- amorphous Al33.7Zr6.4Hf5.5O15.3N39.3: ML-r2SCAN (remark: a learned potential made the glass) static relative permittivity 14
- a-Ta0.8La0.2O1.97N0.22 on a Ga2AsSb substrate: ML-r²SCAN with hybrid band edges (remark: a learned potential made the glass; this method failed a lab check) ΔEc (Ta0.8La0.2O1.97N0.22 relative to Ga2AsSb) 1.6 eV
- As4HgTeY4 (R3m, rhombohedral), migration of the Hg vacancy, ion charge: 2, path: the easiest: ML-HSE06 on a learned potential's paths migration barrier Em 1.2 eV
- AgIrPt (P4/nmm, tetragonal): ML-r2SCAN Drude plasma frequency 5.8 eV